Machine-learning estimates, not calculations

At the estimated HSE06 level, substitutional chlorine on the carbon sublattice next to a chlorine atom at an interstitial site in 4H-SiC shows a complex binding energy for total charge +1 of 1.87 eV.
According to ML-estimated HSE06, Cu on the Si sublattice with C on the Si sublattice as its nearest neighbour in α-quartz SiO2 in P3221 has an equilibrium binding energy at mid-gap of 0.92 eV.
At the estimated HSE06 level, a Ge_In substitution next to sodium replacing an indium atom in bixbyite In2O3 shows a binding energy of the complex formed via Ge_In(+1) + Na_In(-2) → Ge_In–Na_In(-1) of 1 eV.
At the ML-predicted HSE06 level, Be occupying one Ti site adjacent to Zr on the Sr sublattice in tetragonal SrTiO3 in I4/mcm shows a binding energy, neutral complex from neutral partners of 5.17 eV.
At the ML-HSE06 level, a single Li interstitial next to the F_O substitutional defect in zincite (ZnO) shows a binding energy in the neutral charge state of -0.54 eV.
At the ML-HSE06 level, a complex of the Re_Zr substitutional defect and one C atom in place of a host O atom at nearest-neighbour separation in monoclinic ZrO2 in P21/c shows a pair binding energy (C_O(-2) + Re_Zr(0) → C_O–Re_Zr(-2)) of 0.71 eV.
According to ML-estimated HSE06, one Ba atom in place of a host Al atom and a single Fe atom replacing Al on neighbouring sites in w-AlN has a binding energy (positive if they attract) (Fermi level at the valence band's top) of 0.08 eV.
According to surrogate HSE06, a nearest-neighbor pair of tellurium substituting for oxygen and an In_Hf substitution in monoclinic HfO2 has a binding energy for In_Hf(+1) + Te_O(+6) → In_Hf–Te_O(+7) of 2.04 eV.
According to ML-estimated HSE06, C on N's site next to interstitial C in wurtzite GaN has a binding energy for all-neutral constituents of 2.76 eV.
At the ML-predicted HSE06 level, the Te-on-P substitution in the first coordination shell of an extra Co atom between lattice sites in cubic InP in F-43m shows a binding energy, neutral complex from neutral partners of -0.35 eV.
At the surrogate HSE06 level, S on Mo's site next to interstitial H in bulk 2H-MoS2 shows a defect-pair binding energy for S_Mo(-1) + H_i(+1) → S_Mo–H_i(0) of 1.41 eV.
At the estimated HSE06 level, a defect pair of substitutional I on the O site and vanadium at an interstitial site in anatase TiO2 in I41/amd shows a complex binding energy for neutral pair from neutral constituents (positive means attraction) of 0.12 eV.
At the ML-predicted HSE06 level, Y substituting for B directly beside Ga at a site normally held by B in BN in F-43m shows a charge-conserving binding energy for Ga_B(0) + Y_B(+1) → Ga_B–Y_B(+1) of 0.21 eV.
At the ML-estimated HSE06 level, W at a Zn site paired with a H atom at an interstitial site in sphalerite ZnSe shows a binding energy in the neutral charge state of 1.54 eV.
At the surrogate HSE06 level, Fe on the Al sublattice directly beside Ge at a site normally held by Al in alpha-Al2O3 in R-3c shows a charge-conserving binding energy for Fe_Al(-1) + Ge_Al(-1) → Fe_Al–Ge_Al(-2) of -0.19 eV.
According to ML-HSE06, a complex of Zn in place of one Ge atom and a V_Ge vacancy in germanium has a binding energy (positive if they attract) (between neutral defects) of 1.34 eV.
According to ML-HSE06, the nearest-neighbour configuration of Si on the Hf sublattice and a single Zn atom replacing Si in hafnon, HfSiO4 has a complex binding energy, Si_Hf(0) + Zn_Si(-1) → Si_Hf–Zn_Si(-1) of 1.03 eV.
At the surrogate HSE06 level, Re on Hf's site next to a vacancy of O in Hf0.5Zr0.5O2 in hafnia's polar orthorhombic form, with Hf and Zr in alternate (001) planes shows a reaction energy gain for Re_Hf(-1) + v_O(0) → Re_Hf–v_O(-1) of 1.08 eV.
According to ML-HSE06, B on Si's site next to P on Si's site in SiGe, ordered as zinc blende (the real alloy is random) has a binding energy with the Fermi level at mid-gap of 0.28 eV.
At the surrogate HSE06 level, a nearest-neighbor pair of Na at a Ge site and Al substituting for Ge in quartz-type GeO2 shows a reaction energy gain for Al_Ge(-1) + Na_Ge(-3) → Al_Ge–Na_Ge(-4) of -1.97 eV.
According to ML-HSE06, the Sb_Si-Co_i complex in silicon has a binding energy evaluated at the valence band's top of -0.46 eV.
At the ML-estimated HSE06 level, the As_Ga-Hf_Ga complex in β-Ga2O3 shows a binding energy associated with As_Ga(+2) + Hf_Ga(+1) → As_Ga–Hf_Ga(+3) of -0.62 eV.
According to estimated HSE06, a nearest-neighbor pair of a Ni interstitial and a P atom occupying a Si site in orthorhombic Si2N2O has a pair binding energy for a Fermi level at the valence band's top of -1.23 eV.
According to ML-predicted HSE06, the 1NN complex of one Li atom in place of a host La atom with N substituting for O in hexagonal La2O3 in P-3m1 has a binding energy, neutral complex from neutral partners of 2.74 eV.